- Sm (0001) on RbSmS2 (0001): ML-r²SCAN+rVV10 with HSE06 band edges (remark: this method failed a lab check; 4f levels left out) hole barrier height 0.3 eV
- Pm-3m RuAl(110) on P42/mnm MnO2(110): ML-r²SCAN+rVV10 with HSE06 band edges (remark: this method failed a lab check) hole barrier height 1.5 eV
- MoTcNiRh (space group I-4m2): ML-DFT (r2SCAN) imaginary part of the interband dielectric function at 0.5 eV 87
- ordered K3NaZn0.75Cd0.25O3 (space group C2/c): ML-r²SCAN shifted to the HSE06 gap refractive-index anisotropy at 589 nm 0.022